Machine-learning estimates, not calculations

monoclinic HfZrO4 (Pc, No. 7), P–Ta complex (PZr–TaHf), modeled as an ordered alloy by surrogate HSE06 → Eb (energy released on pairing) for P_{Zr} (q = +2) + Ta_{Hf} (q = +1) → (P_{Zr}–Ta_{Hf}) (q = +3) 0.17 eV
monoclinic HfO2 (P21/c, No. 14), P–Sr complex (PO–SrHf) by ML-HSE06 → Eb (energy released on pairing) for P_{O} (q = +5) + Sr_{Hf} (q = -2) → (P_{O}–Sr_{Hf}) (q = +3) 3.34 eV
anatase (TiO2), Si–Cr complex (Si_{Ti}–Cr_{i}) by estimated HSE06 → Eb (energy released on pairing) for Si_{Ti} (q = 0) + Cr_{i} (q = +1) → (Si_{Ti}–Cr_{i}) (q = +1) 0.39 eV
orthorhombic Si2N2O (Cmc21, No. 36), Nb–vacancy complex (NbSi–VSi) by estimated HSE06 → Eb (energy released on pairing) for Nb_{Si} (q = +1) + V_{Si} (q = -2) → (Nb_{Si}–V_{Si}) (q = -1) 2.89 eV